Estimated by a model fitted to DFT

Compound & Space group & Case & Method & Remark & Result \\
\hline
monoclinic ZrO2 & P21/c & Nb_Zr substitution paired with a Be interstitial & surrogate HSE06 & - & fixed-charge binding energy for Nb_Zr(0) + Be_i(+2) → Nb_Zr–Be_i(+2) 0.21 eV \\
3C-SiC & - & extra F atom between lattice sites adjacent to an extra F atom between lattice sites & estimated HSE06 & - & binding energy (Fermi level at the valence band's top) 1.16 eV \\
monoclinic HfO2 & - & Br on the O sublattice paired with the Ba-on-Hf substitution at nearest-neighbour distance & ML-HSE06 & shallow levels aren't counted & transition level below conduction band (+4/+3) 5.58 eV \\
anatase TiO2 & - & Na_Ti-Sc_Ti pair & estimated HSE06 & - & binding energy for Na_Ti(0) + Sc_Ti(-1) → Na_Ti–Sc_Ti(-1) 0.22 eV \\
diamond cubic Si & Fd-3m & interstitial Na next to interstitial vanadium (V, which isn't a vacancy) & surrogate HSE & shallow levels aren't counted & (+2/+1) double donor level above the valence band 0.57 eV \\
YOF & R-3m & interstitial Pt diffusion, rhombohedral, charge 0 & ML-HSE06 & - & activation energy for migration 1.48 eV \\
cuprite (Cu2O) & - & Mg_Cu substitution paired with scandium at a copper site & estimated HSE06 & - & fixed-charge binding energy (q = +1) 0.65 eV \\
wurtzite GaN & - & C on N's site next to interstitial N & surrogate HSE06 & shallow levels aren't counted & thermodynamic charge transition level (+4/+3) from the valence band 0.33 eV \\
rhombohedral LiTaO3 & - & -1 state of interstitially diffusing B & surrogate HSE06 & - & migration energy 1.23 eV \\
2H-WSe2 & - & P in place of one Se atom beside P on the Se site & ML-HSE06 & shallow levels aren't counted & -1/-2 thermodynamic level below the CBM 0.92 eV \\
HfZrO4 & Pc & 1NN complex of substitutional Mg on the Zr site with Mg substituting for Zr, an ordered alloy & surrogate HSE06 & - & pair binding energy (Mg_Zr(-2) + Mg_Zr(0) → Mg_Zr–Mg_Zr(-2)) 1.04 eV \\
wurtzite AlN & - & substitutional Sn on the Al sublattice paired with interstitial Mn & surrogate HSE06 & - & binding energy associated with Sn_Al(+1) + Mn_i(0) → Sn_Al–Mn_i(+1) 0.29 eV \\